Surrogate-model predictions

* baddeleyite-type HfO2, substitutional boron on the hafnium sublattice paired with a hydrogen atom at an interstitial site: ML-HSE06 binding energy (positive if they attract) (Fermi level at the conduction band's bottom) 0.49 eV